The numbers that follow are not calculations or measurements: all are machine-learned estimates of what the specified method would give. Some random noise has been added.

For the defect-defect binding energy for the first-neighbour pair formed by one Cu atom in place of a host In atom and a single Cd atom replacing In in In0.5Ga0.5As, with In and Ga in alternate (001) planes (the real alloy is mostly random) (remark: all defects neutral), the surrogate HSE06 value is about 0.0 eV.
Note that the surrogate HSE06 defect binding energy (pair and separate parts all uncharged, positive means bound) for substitutional Ge on the Zn site and the P_O substitutional defect in adjacent positions in the wurtzite ZnO lattice is 2.3 eV.
For the 1NN complex of Nb at an interstitial site with interstitial N in CeO2, the surrogate HSE06 defect-pair binding energy (all species neutral, positive for attraction) is 2.8 eV.
Checked the surrogate HSE06 binding energy for Sb substituting for O directly beside the Mo_Cu substitutional defect in cuprite Cu2O (remark: all defects neutral) and got 1.6 eV.
[surrogate HSE06] The defect binding energy (pair and separate parts all uncharged, positive means bound) for an extra Zn atom between lattice sites and C on the Sb sublattice in adjacent positions in the zinc-blende GaSb lattice is 0.7 eV.
The short answer is that the surrogate HSE06 pairwise binding energy for Cl at a site normally held by Se and substitutional Ti on the Mo site on neighbouring sites in monolayer MoSe2 (remark: all defects neutral) is 2.0 eV.
We report the surrogate HSE06 binding energy (drop in energy from two distant neutral defects to one neutral pair) for O at an interstitial site and one Se atom in place of a host As atom in adjacent positions in the AlAs lattice as 1.3 eV.
